Neural-network predictions.

[ML-r2SCAN+rVV10 with HSE06 band edges] BeZnP4 (C2221, no. 20), point defect V_P, at the defect's most favorable μ limit (remark: further charges may be stable): defect formation energy E^f for a mid-gap Fermi level = 2.26 eV
[ML-r2SCAN meta-GGA] ZrNi2Si3 (I4/mmm, no. 139): rigidity modulus = 104 GPa